Approximate values from a learned model for possibly hypothetical materials.

cubic LiI(100)/CsCl-type TlCl(110), lattice match 2; ML-r2SCAN+rVV10 with HSE06 band edges; valence-band offset (LiI minus TlCl) 0.27 eV
Al2FeCoF12 (#2); ML-r2SCAN+U; formation energy per atom -3.13 eV per atom
amorphous Si0.8Sm0.2O1.9/3C-SiC insulator-semiconductor interface; ML-r2SCAN with hybrid band edges (remark: a learned potential made the glass; this method failed a lab check; 4f levels left out); CBO (Si0.8Sm0.2O1.9 relative to 3C-SiC) 3.40 eV
K16BiCo15O48 (#6), neutral oxygen vacancy, O-rich growth conditions; ML-r2SCAN; formation energy -0.20 eV